These calculated values have been blurred a little, so none is exact.

For the barrier to long-range migration in three dimensions of gold-vacancy-assisted migration of gold-site silicon in fcc Au (Fm-3m), approximate r2SCAN yields about 0.22 eV.
Approximate r2SCAN puts the change in ΔE_v and ΔE_c (Si0.5Ge0.5 − Si) for the O interstitial at the interface between Si0.5Ge0.5 and the Si(111) substrate (sheet concentration of 1.95×10¹⁴ atoms/cm²) (remark: the alloy is an ordered stand-in) at 0.00 eV.
Density functional theory with approximate HSE06 puts the metastable (-1/0) level's depth below the conduction band minimum for an arsenic–arsenic defect pair (As_{Te}–As_{Te}) in zinc-blende CdTe (remark: the host may rearrange around As_Te–As_Te(0); a lower state of As_Te–As_Te(-1) may be missing) at about 0.8 eV.
If you need the barrier to migration in the [0 0 1] direction for interstitial tantalum (Ta_{i}) diffusion in polar orthorhombic HfO2 (Pca21, charge state +2, unpaired electrons: 1) (remark: r2SCAN's barrier changed by +0.33 eV from the smaller supercell to the larger, so it may not be converged in the cell's size), approximate HSE06 gives 2.93 eV.
The short answer is that the approximate r2SCAN+rVV10 unrelaxed work of separation W_sep for WSe2 monolayer supported on Ru (11-20) is about 1.56 J m-2.
